Estimates, from a fitted model

Columns: ML-estimated thermal conductivity [W/m·K]; ML-estimated volume modulus [GPa]
AgRb0.1Na1.9I3: 0.35 17
KSiTe3: 0.8 16
Ta3.36P0.64: 5.1 230
Zr1.12Ir0.931Ni0.049Sb0.9: 6.5 160
CeRu4N12: 13 190
V4GeSe4: 2.1 73
CoInTe2: 1.9 40
TbCoH2F8: 1.5 49
tetragonal LiIO2 (P42/ncm, tetragonal): 2.0 36
Yb3Au2: 7.7 51
Sr3SiB2H12O14: 1.1 50
KBaAl2F9 (C2221): 1.7 46
CdMg2P2: 2.8 61
Li2ZrBr6O18 (R-3): 1.4 25
LaPr2TaTiO9: 1.1 130
Sc0.96Yb0.04BO3: 18 170
In3P2I6Cl3: 0.59 15
Co3P (tricobalt phosphide): 3.6 200
RuSeAs2: 6.7 110
Nb2S6Pd: 13 51
BeB2Se4: 13 65
Y2Zr2O7 (yttrium zirconate): 2.2 170
Sc0.95In0.05BO3: 16 170
TbScS3: 1.5 80
LaIr2F11: 1.5 38
Mg4GeWN6: 6.3 130
BaPtO3: 4.0 90
Zn2KS2: 2.1 40
Cs2NbAgO4: 0.79 34
Pr0.15Ce0.85Tl3: 19 55
Gd2CrS2OF3: 2.0 100
Co0.76Fe0.24S: 4.7 90